Machine-learning estimates, not calculations

an InP(100) [F-43m]/AlAs(100) [F-43m] stack was studied in ML-r2SCAN+rVV10, where its work of separation W_sep equals 2.65 J m-2.